Rough figures, taken from calculations and perturbed at random

Formula, Space group, Case, Theory, Remark, Result
monoclinic HfO2, -, C substituting for O paired with substitutional Y on the Hf sublattice, approximate HSE06, -, energy gain upon C_O(+3) + Y_Hf(-1) → C_O–Y_Hf(+2) 1.26 eV
wurtzite GaN, -, Ga vacancy adjacent to substitutional F on the N site, approximate HSE06, -, defect-pair binding energy for F_N(+2) + v_Ga(-3) → F_N–v_Ga(-1) 3.93 eV
4H-SiC, -, single Cl atom replacing C adjacent to substitutional Be on the Si site, approximate HSE06, -, binding energy (attraction positive) for Be_Si(-2) + Cl_C(+1) → Be_Si–Cl_C(-1) 3.36 eV
diamond cubic Si, Fd-3m, Ge_Si-N_i complex, approximate HSE06, -, thermodynamic 0/-1 level above the valence band 0.71 eV
ZrO2, P21/c, "Cl in interstitial configuration with charge -1, monoclinic", approximate r2SCAN, The r2SCAN search in 240 sites also met a path whose top is at only about 1.1 eV, migration enthalpy (within the (1 0 0) plane) 2.21 eV